Estimates, from a fitted model

For each compound: ML-estimated ε_0; ML-estimated formation enthalpy [eV/atom]; ML-estimated Debye temperature [K]; ML-estimated bandgap [eV]; ML-estimated bulk modulus [GPa]
Te$_2$DyV$_2$IO$_{10}$ is 16 -2.11 280 2.38 47.7
Sr3Er4O9 is 19 -3.62 380 5.47 119
ZrTbTaO$_6$ is 27 -3.60 460 4.30 164
Ba$_{1.92}$Lu$_{0.04}$Ce$_{0.04}$MgGe$_{0.4}$Ti$_{1.6}$O$_7$ is 22 -3.23 440 3.84 113
Y$_{0.6}$VBi$_{0.4}$O$_4$ is 22 -2.66 380 2.68 122
YMnTe3 is 19 -1.04 190 0.36 39.2
Hf$_{0.92}$Y$_{0.08}$O$_{1.943}$ is 23 -3.88 460 5.85 194
N3Ti2O9 is 11 -1.27 310 3.27 22.1
Yb2SrF8 is 10 -4.22 350 5.24 80
ZnPdS$_3$ is 13 -0.52 270 1.44 51
TlCo$_4$Sb$_3$O$_{12}$ is 13 -1.48 420 2.26 140
AlAuS$_2$ is 10 -0.82 240 2.88 77
GeMgSb$_2$ is 14 -0.16 230 0.88 49.0
ZrNb2ZnO8 is 26 -2.94 470 4.01 180
GdCd$_4$Bi$_3$O$_{10}$ is 24 -1.60 280 2.78 88
NdOCl$_{0.1}$Br$_{0.9}$ is 14 -3.30 260 4.80 59
VO2F is 23 -2.50 390 2.34 31.5
NiAg8O4F2 is 13 -0.59 180 1.57 91
Ba5Ti2P6 is 18 -1.22 250 0.88 42.5
KScMo$_2$O$_8$ (No. 164) is 9 -2.49 300 3.93 28.5
Mg0.82Cu0.18O is 10 -2.68 750 2.59 154
Ba$_3$YNb$_3$S$_{12}$ is 24 -1.69 260 1.71 44.9
Ta$_{0.54}$Nb$_{0.46}$AgO$_3$ is 410 -2.16 360 2.81 155
Ba$_2$Sr$_2$Ti$_3$O$_{10}$ is 160 -3.40 450 3.37 132